Calculated results with some random noise added

β-Ga2O3 [C2/m, no. 12], complex of Si at the Ga position and Li at the Ga position | approximate HSE06 | trap level Et − Ev (+/0): 1.03 eV
monoclinic HfO2 [P21/c, no. 14], complex of an O interstitial and W at the Hf position | approximate HSE06 (remark: the host may rearrange around W_Hf–O_i(-3); the host may rearrange around W_Hf–O_i(-4)) | trap level Et − Ev (3-/4-): 5.83 eV
bixbyite In2O3 [Ia-3, no. 206], complex of a H interstitial defect and Zn at the In position | approximate HSE06 | trap level Et − Ev (+/0): 0.1 eV
4H-SiC, complex of a C interstitial and As at the Si position | approximate HSE06 | trap level Et − Ev (+/0): 1.97 eV